Calculated results with some random noise added

* bulk 2H-MoS2, nearest-neighbour pair of an interstitial H atom and Nb occupying one Mo site: approximate HSE06 (remark: at or just beyond a band edge in HSE06) 0/-1 ionization level above the VBM 1.14 eV
* wurtzite GaN (P63mc), single Ga vacancy directly beside Ca occupying one Ga site: approximate HSE06 (remark: Ca_Ga–v_Ga(-4) may not be converged; Ca_Ga–v_Ga can rearrange into a lower defect) complex binding energy with E_F at the conduction band's bottom -1.06 eV
* InGaZnO4 (P2/m), vacancy on the O sublattice with N occupying one O site as its nearest neighbour, an ordered alloy: approximate HSE06 (remark: the host may rearrange around N_O–v_O(+7); N_O–v_O(+7) may not be converged; N_O(+5) may not be converged) binding energy (positive if they attract) (N_O(+5) + v_O(+2) → N_O–v_O(+7)) -1.49 eV
* SiGe, Na_i(+1), ordered zinc-blende: approximate r2SCAN rate-limiting migration barrier (in all three dimensions) 1.27 eV
* HfO2 (Pca21), single Sc atom replacing Hf adjacent to Sc occupying one Hf site: approximate HSE06 equilibrium binding energy at mid-gap -0.25 eV
* α-quartz SiO2, complex of the B-on-Si substitution and the Hf-on-Si substitution at nearest-neighbour separation: approximate HSE06 binding energy (positive if they attract) (B_Si(0) + Hf_Si(0) → B_Si–Hf_Si(0)) 0.39 eV
* bulk hexagonal BN, Sn on interstitial sites with charge 0, unpaired electrons: 2: approximate r2SCAN migration enthalpy (within the (0 0 1) plane) 0.27 eV
* ZrO2, +1 state of Li atom at an interstitial site, monoclinic: approximate r2SCAN hopping barrier for long-range diffusion (within the (1 0 0) plane) 1.49 eV
* zinc-blende GaAs, Ga_As-Zn_Ga complex: approximate HSE06 depth of the +1/0 level below the CBM 0.79 eV
* 4H-SiC (P63mc), interstitial O with the O_i defect as its nearest neighbour: approximate HSE06 energy gain upon O_i(-2) + O_i(0) → O_i–O_i(-2) 1.39 eV
* alpha-Al2O3, Si_Al substitution: approximate HSE06 (remark: some electrons of Si_Al(-2) may be the host's own; some electrons of Si_Al(-3) may be the host's own) ε(-2/-3) referenced to the valence band edge 7.88 eV
* Si2N2O (Cmc21), F_O-P_Si pair: approximate HSE06 thermodynamic charge transition level (0/-2) from the valence band 5.57 eV
* diamond, B at a site normally held by C with O substituting for C as its nearest neighbour: approximate HSE06 binding energy at E_F = the conduction band's bottom 0.48 eV
* zinc-blende InP, single Sn atom replacing In adjacent to Se on the P sublattice: approximate HSE06 energy lowering upon pairing, Se_P(+1) + Sn_In(+1) + 2 e⁻ → Se_P–Sn_In(0) -0.62 eV
* zinc-blende GaP, -2 state of Ti(Ga) diffusing via V(Ga): approximate HSE06 kinetic barrier to long-range diffusion (in all three dimensions) 2.33 eV
* HfSiO4 (I41/amd), La-on-Hf substitution in the first coordination shell of Al occupying one Si site: approximate HSE06 (remark: Al_Si–La_Hf can rearrange into a lower defect) complex binding energy for total charge -1 0.21 eV
* Si, Fe_i, q = +1, diamond-cubic, unpaired electrons: 3: approximate r2SCAN (remark: The lowest form's or the saddle's largest moves, in the smaller cell and then in HSE06, add up to over 0.8 Å, so HSE06's value is less sure) migration energy (in all three dimensions) 0.58 eV
* Hf0.5Zr0.5O2 in hafnia's polar orthorhombic form, with Hf and Zr in alternate (001) planes, N on O's site next to N on O's site: approximate HSE06 (remark: N_O–N_O(+4) may not be converged) ε(+4/+3) above the valence band maximum 1.08 eV
* zinc-blende ZnSe, nearest-neighbor pair of Cl in place of one Se atom and Cl in place of one Se atom: approximate HSE06 (remark: the host may rearrange around Cl_Se–Cl_Se(0)) binding energy (positive if they attract) (between neutral defects) 0.15 eV
* In2O3 (Ia-3), Fe substituting In and migrating via a In vacancy, q = -3, bixbyite, unpaired electrons: 5: approximate r2SCAN migration barrier (in all three dimensions) 2.06 eV
* rutile SnO2, Ca atom at an interstitial site [+2]: approximate HSE06 migration enthalpy (along [0 0 1]) 0.46 eV
* bixbyite Y2O3, Hf_Y-V_Y complex: approximate HSE06 (remark: the host may rearrange around Hf_Y–v_Y(+2); the host may rearrange around Hf_Y–v_Y(+1)) transition level above valence band (+2/+1) 0.62 eV
* germanium, extra F atom between lattice sites and a single F interstitial on neighbouring sites: approximate HSE06 binding energy for F_i(-1) + F_i(-1) → F_i–F_i(-2) -0.28 eV
* WSe2, N on Se moving with a neighbouring V_Se carrying total charge +1, bulk 2H: approximate r2SCAN kinetic barrier to long-range diffusion (within the (0 0 1) plane) 3.34 eV